Surrogate-model predictions

compound, functional, remark, work of separation [J/m2]
R-3c InF₃(10-14) grown on P4₂/mnm MgF₂(110), ML-r2SCAN+rVV10, -, 1.09
Fm-3m Al(110) on I41/a CaMoO4(101), ML-r2SCAN+rVV10, this method failed a lab check: work of separation, 0.92
Fd-3m ZrMo2(100) on Pm-3m FeNi3(100), ML-r2SCAN+rVV10, -, 4.67
Fe(110) deposited on CrB-type NbB(010), ML-r2SCAN+rVV10, "this method has passed no lab check, and failed one on pairs that react", 4.4
Pm-3m YPd₃(100) grown on Fm-3m SnF₃(100), ML-r2SCAN+rVV10, this method failed a lab check: work of separation, 2.58
Pnma Ni₂Si(101) grown on Cmc2₁ BaMgF₄(010), ML-r2SCAN+rVV10, this method failed a lab check: work of separation, 0.53
P4/mmm FePt(001) grown on I-4 ZnAl₂Te₄(100), ML-r2SCAN+rVV10, this method failed a lab check: work of separation, 1.66
P-42₁m BaS₃(100) grown on I4₁22 CdAs₂(100), ML-r2SCAN+rVV10, -, 0.79
La(111) deposited on orthorhombic perovskite-type LaScO₃(001), ML-r2SCAN+rVV10, this method failed a lab check: a work of adhesion's change between two substrates, 1.45
Fm-3m Cu(100) grown on R-3 BaSnF₆(11-20), ML-r2SCAN+rVV10, this method failed a lab check: work of separation, 0.4
Pna21 ZnGeN2(100) on P21/m V2O5(001), ML-r2SCAN+rVV10, -, 0.7
Im-3m W(100) grown on P6/mmm NbAu₂(10-11), ML-r2SCAN+rVV10, -, 4.21